Neural-network predictions for possibly hypothetical materials (not calculations):

Within ML-DFT-r2SCAN, glassy Si0.46B0.25H0.16C0.13 (2.463 g/cc) (remark: a learned potential made the glass) is found to have a static relative permittivity εr of 17.7.
α-Ga₂O₃(0001) contacted by tungsten disilicide was studied in ML-DFT-r2SCAN, where its interface energy per unit area equals -0.03 J/m^2.
The (010) surface of double perovskite Ca₂InNbO₆ was studied in ML-DFT-r2SCAN, where its γ_surf equals 1.31 J/m^2.
a-Zr–Nb–B (81 at.% Zr, 4 at.% Nb and 15 at.% B) was studied in ML-DFT-r2SCAN (remark: a learned potential made the glass; the modulus is about 15% above a fully relaxed glass's), where its Young's modulus of elasticity equals 78 GPa.